Surrogate-model predictions for materials that may not exist (not first-principles results).

When Sr2MnTeSe2 (Pnma) is calculated with ML-r2SCAN+rVV10 and PBEsol+U, the optical birefringence is 0.061.